A machine-learned model estimated all of the following values to approximate the stated functional; they are not calculations or measurements. Some random noise has been added.

Property: work of separation (relaxed, with the impurity staying on whichever surface gives the lower energy); system: an interface holding 0.29 ML of N between Pt(111) and corundum-type In2O3(11-20) (remark: this method failed a lab check: a work of adhesion's change between two substrates); ML-estimated r2SCAN+rVV10 value: 0.9 J/m2.
Estimated solute segregation energy (energy with the dopant at its preferred interface site less that with it in the semiconductor) for one As atom in place of a host Si atom at the buried interface of VGe2-covered SiGe(001) (remark: an idealized interface) (ML-estimated r2SCAN): -1.1 eV.
Note on substitutional Bi paired with an interstitial Cl atom at nearest-neighbour distance in diamond: binding energy (energy released when two neutral defects form a neutral pair) with ML-estimated HSE06 is 3.8 eV.
Using ML-estimated r2SCAN, we find that the segregation energy (final minus initial energy as the dopant leaves the semiconductor interior for the best interface site) for an interface between Pt2Si (ThH2 type) and SiGe(001) containing the Ag interstitial (remark: an idealized interface) is about -1.7 eV.
In ML-estimated r2SCAN+rVV10, the relaxed film-substrate work of separation associated with Cr(110) on bixbyite-type Y2O3(110) with an amount of F equivalent to 1/2 ML between them (remark: this method failed a lab check: a work of adhesion's change between two substrates) is 1.1 J/m².
Result for the Zr6FeAl2/Si(001) heterointerface hosting the H interstitial (remark: an idealized interface), ML-estimated r2SCAN level, minimum segregation energy (interface minus semiconductor interior, at the most favourable site): -1.51 eV.
What does ML-estimated r2SCAN give for the interface segregation energy (lowest-energy interface site minus semiconductor bulk site) of the Ru2Si/Ge(111) heterointerface hosting an extra Ti atom between lattice sites (remark: an idealized interface)? -3.15 eV.
The energy of segregation (dopant at the optimal interface site minus dopant in the semiconductor) for one Mn atom in an interstitial position where Ga meets Si(001) (remark: an idealized interface), according to ML-estimated r2SCAN, is -1.51 eV.
